* CaMgZn₂F₈ (space group P1̄): ML-r²SCAN electron density of states mass 0.54 m_e
* C₂₃H₄₅N₃O₃ (space group P1): ML-r2SCAN+rVV10 electron density of states mass 3.6 m_e
* C₆H₇I₂V (space group P2₁/c): ML-r2SCAN+rVV10 electron density of states mass 12.0 m_e
* SbP2N4 (space group R3m): ML-r2SCAN+rVV10 electron density of states mass 3.0 m_e